Values estimated by a neural network for materials that may not exist (not simulated directly).

Compound  Symmetry  Theory  R at λ = 550 nm [%]
Mg8PtGa2  C2/m  ML-r2SCAN meta-GGA  72.3